Q: What does ML-DFT-r2SCAN give for Sr2GeSi2O8 (C2/m, no. 12) (for T = 300 K)?
A: The k_L (no isotope scattering) is 3.1 W/mK.

Task: estimate the ML-DFT-r2SCAN result for Na4WSe4S (P212121, no. 19) (temperature: 300).
Answer: isotope-pure κ_ph at T = 300 K, averaged over directions (BTE, r2SCAN) 0.4 W/mK

Task: estimate the ML-r²SCAN+rVV10 result for Sr2BiInS5 (Cmc21).
Answer: isotope-pure κ_ph at T = 300 K, averaged over directions (BTE, r2SCAN) 1.5 W/mK

Q: What does ML-DFT-r2SCAN give for LuSO4Cl (P-1) (at 300 K)?
A: The k_L (no isotope scattering) is 1.8 W/mK.

Q: What does ML-r²SCAN+rVV10 give for KGaO2 (Pbca, no. 61) (temperature: 300)?
A: The isotope-pure κ_ph at T = 300 K, averaged over directions (BTE, r2SCAN) is 1.2 W/mK.

Task: estimate the ML-DFT-r2SCAN result for KSiTe3 (P21/c, no. 14) (for T = 300 K).
Answer: k_L (no isotope scattering) 0.32 W/mK

Task: estimate the ML-DFT-r2SCAN result for Be4SiO6 (C222) (at 300 K).
Answer: k_L (no isotope scattering) 84 W/mK

Q: What does ML-r²SCAN+rVV10 give for NaK3Au2P2 (Aem2, no. 39) (for T = 300 K)?
A: The k_L (no isotope scattering) is 1.0 W/mK.

Q: What does ML-r²SCAN+rVV10 give for Sn2SeS3 (Pm)?
A: The isotope-pure κ_ph at T = 300 K, averaged over directions (BTE, r2SCAN) is 8 W/mK.

Task: estimate the ML-r²SCAN+rVV10 result for Al2TeS4 (I4/m).
Answer: isotope-pure κ_ph at T = 300 K, averaged over directions (BTE, r2SCAN) 7 W/mK

Q: What does ML-DFT-r2SCAN give for HgZn3S4 (Pmn21, no. 31) (for T = 300 K)?
A: The k_L (no isotope scattering) is 4 W/mK.

Task: estimate the ML-r²SCAN+rVV10 result for Cs4Cu3AuTe14Se2 (P1, no. 1).
Answer: isotope-pure κ_ph at T = 300 K, averaged over directions (BTE, r2SCAN) 0.31 W/mK